ML estimates for real and hypothetical materials.

ML-HSEsol run on Au8Al7CoTe16 (I-4, tetragonal) finished: ΔE_f = -0.31 eV/atom
ML-r2SCAN with HSE06 band edges run on Ag4Nb2Se7 (C2/c), interstitial Se (remark: further charges may be stable) finished: transition level ε(+/0) measured from the VBM = 0.17 eV